Estimated by a model fitted to DFT

In on Sn's site next to In on Sn's site in rutile SnO2 in P42/mnm was studied in ML-DFT-HSE06, where its E_b (isolated defects minus complex) for neutral pair from neutral constituents equals 0.73 eV.